Machine-learning estimates for real and hypothetical materials.

We ran ML-r2SCAN on Sr2ScInO5 in #36 and found that its elastic constant (C33) is 115 GPa.
When Mg4MnAu2 in #166 is calculated with ML-r2SCAN, the elastic constant (C33) is 121 GPa.
We ran ML-r2SCAN on Sc2WNi9 in #123 and found that its elastic constant (C33) is 277 GPa.
We ran ML-r2SCAN on La2Y6Mg14Sn9Pb3 in #12 and found that its elastic constant (C33) is 103 GPa.
When Ca2Au5Zn5 in #47 is calculated with ML-r2SCAN, the elastic constant (C33) is 149 GPa.
When Be2ZnF6 in #1 is calculated with ML-r2SCAN, the elastic constant (C33) is 53 GPa.
When (O2)ZnF5 in #187 is calculated with ML-r²SCAN+rVV10, the elastic constant (C33) is 60 GPa.
We ran ML-r²SCAN+rVV10 on PuSbO4 in #12 and found that its elastic constant (C33) is 297 GPa.
When NdH15IrC12NO12 in #2 is calculated with ML-r²SCAN+rVV10, the elastic constant (C33) is 53 GPa.
We ran ML-r²SCAN+U on FeNbO2F4 in #4 and found that its elastic constant (C33) is 143 GPa.
When WHg7As8P8 in #12 is calculated with ML-r²SCAN+rVV10, the elastic constant (C33) is 49 GPa.
We ran ML-r²SCAN+rVV10 on CuVTe in #166 and found that its elastic constant (C33) is 70 GPa.